Estimated by a model fitted to DFT

compound	theory	remark	work of interfacial separation [J/m²]
Im-3m K(100) on I4/mcm Hf2Si(101)	estimated r2SCAN+rVV10	-	0.76
P63/mmc Ti2GaN(0001) on Pm-3m RuAl(100)	estimated r2SCAN+rVV10	-	6.12
SnS(100)/AlP(111)A interface	estimated r2SCAN+rVV10	-	0.65
TaN(10-11) [P-6m2]/trigonal La2O3(0001) interface	estimated r2SCAN+rVV10	this method failed a lab check: work of separation	2.21
TiB2(0001)/Ti(0001) interface	estimated r2SCAN+rVV10	-	8.88
P4/nmm ZrS(001) on Pm-3m ZrIr3(100)	estimated r2SCAN+rVV10	-	2.56
CuAl2(110)/Ta3AlC2(0001) interface	estimated r2SCAN+rVV10	-	3.99
tetragonal HfO2(001)/TlInTe2(110) interface	estimated r2SCAN+rVV10	-	0.5
P63/mmc Tb(10-11) on Fm-3m Al(111)	estimated r2SCAN+rVV10	-	2.45
hexagonal Co(10-11)/Ti2O3(0001) interface	estimated r2SCAN+rVV10	-	2.58
NbAu2(10-10)/LaRu2(100) interface	estimated r2SCAN+rVV10	-	4.21
Cu3TaTe4(100)/PbClF(001) interface	estimated r2SCAN+rVV10	-	0.48